Crystal, Space group, System, Functional, Remark, Result
film of hexagonal Mg(0001) on tetragonal BaCu2O2(001), -, -, ML-r²SCAN+rVV10, this method failed a lab check, work of separation 1.29 J/m²
1L WSSe (Se side down) contacted by Sn(100), -, -, ML-r²SCAN+rVV10, -, unrelaxed work of separation 0.39 J/m²
MnCoSi on In2AsP(001), -, -, ML-r²SCAN, -, interface energy 2.12 J/m²
ordered Rb2Te0.8Se0.2, I4/m, at 300 K, ML-r²SCAN+rVV10, -, isotopically pure lattice thermal conductivity 0.92 W/(m K)
Ti7BeP6PdN, C2/m, -, ML-PBEsol, -, shear modulus 89 GPa
CoAl(110) on La2SiO5(100), -, -, ML-r²SCAN+rVV10 with HSE06 band edges, -, electron barrier 2.69 eV
Ti2NbVAs2Au2, Imm2, -, ML-r²SCAN, -, predicted band gap 0.00 eV
"LaAl0.25Y0.75O3/CaZrO3, pseudomorphic on La0.5Bi0.5AlO3(001)", -, -, an ML model of a dielectric-dependent hybrid + spin-orbit coupling, this method failed a lab check, hole barrier from the first layer into the second 0.54 eV
ZnNi9O10, P-1, -, ML-r²SCAN+U, -, mean electron effective mass 0.35 electron masses
La3In on a 6H-SiC(000-1) substrate, -, -, ML-r²SCAN, -, interface energy 1.16 J/m²
Pd6Cu2S, Fm-3m, (111) surface, ML-r²SCAN, -, adsorption energy of O by r2SCAN 1.10 eV
amorphous Nb73As17Ta10 oxide, -, -, ML-r²SCAN+rVV10, a learned potential made the glass, density 4.41 g/cm³
Sr3Mg2TiInNi6, R3m, -, ML-r²SCAN, -, formation energy -0.14 eV per atom
"amorphous Si–B–O–N (26.1 at.% Si, 13.5 at.% B, 36.2 at.% O and 24.2 at.% N)", -, -, ML-r²SCAN+rVV10, a learned potential made the glass, Young's modulus 105 GPa
amorphous Ta24.6Ba6.9O68.5, -, -, ML-r²SCAN+rVV10, a learned potential made the glass, Young's modulus 73 GPa
ScCo on an AlN(10-10) substrate, -, -, ML-r²SCAN, -, interface energy 1.67 J/m²
BaRhAl, Pnma, (112) facet, ML-r²SCAN, -, surface energy 0.63 J/m²
"β-In0.5Ga1.5O3/β-Ga2O3, pseudomorphic on β-In0.5Ga1.5O3(−201)", -, -, an ML model of a dielectric-dependent hybrid + spin-orbit coupling, this method failed a lab check, electron barrier from the first layer into the second -0.04 eV
aluminum, Fm-3m, Ba at infinite dilution, ML-r²SCAN, -, heat of solution from its element 3.25 eV
GeHf2, P6_3/mmc, -, ML-r²SCAN, -, shear modulus 78 GPa
amorphous In14Ga12.5Si11.3O62.3, -, -, ML-r²SCAN+rVV10, a learned potential made the glass, density 4.91 g/cm³
YbYS3, Cmcm, Al on Yb's site, ML-r²SCAN+rVV10 with HSE06 band edges, further charges may be stable, transition level above valence band (0/-1) 0.99 eV
P31c Si3N4(10-10) on P63/mmc MoTe2(0001), -, -, ML-r²SCAN+rVV10 with HSE06 band edges, -, valence offset (film less substrate) -0.94 eV
MnS4N6, P4_2/mnm, -, ML-r²SCAN, -, hole mass 6.3 m_e
Ba2MnF7, P-1, -, ML-r²SCAN+U, -, hole mass 21.4 m_e
amorphous SiO2/HfO2 stack with an oxide layer whose cations are 50% phosphorus and 50% ytterbium, -, -, ML-r²SCAN, a learned potential made the glass; this method failed a lab check; the HfO2 is largely crystalline, threshold shift -0.230 V
film of β-Ta2N(0001) on high-temperature BaGeO3(001), -, -, ML-r²SCAN+rVV10, this method failed a lab check, work of separation 1.55 J/m²
manganese tellurite, R-3, (01-12) facet, ML-r²SCAN, -, ionization potential 4.76 eV
crystalline Zr3RuC4/a-HfO2 gate stack, -, -, ML-r²SCAN, a learned potential made the glass, unrelaxed work of separation 1.97 J/m²
C26H16N4O4, P-1, -, ML-r²SCAN+rVV10, -, predicted band gap 2.20 eV
PSeClF2, Pnma, (210) surface, ML-r²SCAN+rVV10, -, ionization potential 7.06 eV
CsRbTc6S8Br4, P21/c, -, ML-r²SCAN+rVV10, -, formation energy -0.99 eV per atom